{"compound": "MgSc₂F₈", "space_group": "C2/m, no. 12", "method": "ML-DFT (r2SCAN)", "hole mass [m_e]": 6.5}
{"compound": "CsRb(O₂)₂", "space_group": "C2/m, no. 12", "method": "ML-DFT (r2SCAN)", "hole mass [m_e]": 5.4}
{"compound": "armstrongite (CaZrSi₆O₁₅·2H₂O)", "method": "ML-DFT (r2SCAN)", "hole mass [m_e]": 8.3}
{"compound": "GaSCl", "space_group": "R3m, no. 160", "method": "ML-r2SCAN+rVV10", "hole mass [m_e]": 1.57}